Estimates, from a fitted model

For each compound: ML-estimated coefficient of thermal conductivity [W/(m K)]; ML-estimated linear thermal expansion coefficient [10⁻⁶/K]; ML-estimated highest zone-center phonon frequency [wavenumbers]
AsMnSe3 3.41, 13, 292
As2GaCuCl4 1.24, 19, 371
RbTiAgO3 1.05, 15, 762
Dy5(GeP)2 2.50, 11, 296
Sm2Ge2S7 1.15, 10, 435
Cd2Ge0.06Si0.94 4.00, 17, 246
Ba0.04Sr0.96HBr 1.38, 25, 785
RbTa6PdCl18 1.35, 21, 435